Estimates from a network trained on simulations for real and hypothetical materials (not simulated directly):

hexagonal Sn₂ZnY in P6₃/mmc, #194 / ML-DFT (r2SCAN) / elastic constant (C11) 111 GPa
orthorhombic Cs₂RbPO₄ in Imm2, #44 / ML-r²SCAN+U / elastic constant (C11) 61 GPa
cubic ZnSc₂S₃ in F4₁32, #210 / ML-DFT (r2SCAN) / elastic constant (C11) 143 GPa
trigonal La₃NbSi₁₆Ni₃Ge₃W₄ in P3m1, #156 / ML-DFT (r2SCAN) / elastic constant (C11) 279 GPa
rhombohedral Zr₄RhAgCu₂ in R3̄m, #166 / ML-DFT (r2SCAN) / elastic constant (C11) 180 GPa
orthorhombic YCuPd in Imma, #74 / ML-DFT (r2SCAN) / elastic constant (C11) 173 GPa
YFe3Ga9 in C2/m / ML-DFT (r2SCAN) / elastic constant (C11) 188 GPa
Mg5RhPt4 in P4/mmm / ML-DFT (r2SCAN) / elastic constant (C11) 196 GPa
monoclinic In₇Sn₃Bi₂ in P2/m, #10 / ML-DFT (r2SCAN) / elastic constant (C11) 56 GPa
monoclinic CsC₃O₄Br₅ in P2₁/c, #14 / ML-DFT (r2SCAN) / elastic constant (C11) 15 GPa
hexagonal Y₆MnSn₂ in P6̄2m, #189 / ML-DFT (r2SCAN) / elastic constant (C11) 99 GPa
tetragonal ZrNb₂Al₂ in P4/mbm, #127 / ML-DFT (r2SCAN) / elastic constant (C11) 274 GPa
monoclinic HfTaSe₄ in C2/m, #12 / ML-r²SCAN+rVV10 / elastic constant (C11) 60 GPa
tetragonal VSi₃Ni₁₅Sn in P4/mmm, #123 / ML-DFT (r2SCAN) / elastic constant (C11) 342 GPa
orthorhombic Rb₂GaAsSe₂ in Cmcm, #63 / ML-r²SCAN+rVV10 / elastic constant (C11) 44 GPa
PdSeS in P212121 / ML-r²SCAN+rVV10 / elastic constant (C11) 154 GPa
triclinic Mn₃Ga₂Ge₃ in P1̄, #2 / ML-DFT (r2SCAN) / elastic constant (C11) 136 GPa
Sc3Ta2Ti5Zn3 in Imm2 / ML-DFT (r2SCAN) / elastic constant (C11) 157 GPa
orthorhombic MgIrIn₂ in Cmcm, #63 / ML-DFT (r2SCAN) / elastic constant (C11) 126 GPa
Na3Zr6Mn3Cu4Te13 in P42/m / ML-DFT (r2SCAN) / elastic constant (C11) 71 GPa
IrSnS in P21/c / ML-DFT (r2SCAN) / elastic constant (C11) 242 GPa
tetragonal KTaTePdS₂ in I4/mmm, #139 / ML-DFT (r2SCAN) / elastic constant (C11) 70 GPa
monoclinic Ba₅Hg₂ in C2/c, #15 / ML-DFT (r2SCAN) / elastic constant (C11) 22 GPa
tetragonal Zr₄PdZn₅ in P4/mmm, #123 / ML-DFT (r2SCAN) / elastic constant (C11) 143 GPa
cubic InNi₄Sb₁₂ in Im3̄, #204 / ML-r²SCAN+rVV10 / elastic constant (C11) 150 GPa
Cs2K2HgSb2 in R-3m / ML-r²SCAN+rVV10 / elastic constant (C11) 21 GPa
orthorhombic Y₃Mg₂RuRh₂Zn in Amm2, #38 / ML-DFT (r2SCAN) / elastic constant (C11) 129 GPa
tetragonal Sr₂Cu₃PtSb₄ in P4̄m2, #115 / ML-r²SCAN+rVV10 / elastic constant (C11) 102 GPa
Y6Hf3H4SO4 in Pnma / ML-DFT (r2SCAN) / elastic constant (C11) 195 GPa
tetragonal Sc₈Ta₃CoGeIr in P4mm, #99 / ML-DFT (r2SCAN) / elastic constant (C11) 161 GPa
monoclinic SSe₅ in C2, #5 / ML-r²SCAN+rVV10 and r²SCAN / elastic constant (C11) 26 GPa
orthorhombic LaVAl₃ in Pbca, #61 / ML-DFT (r2SCAN) / elastic constant (C11) 147 GPa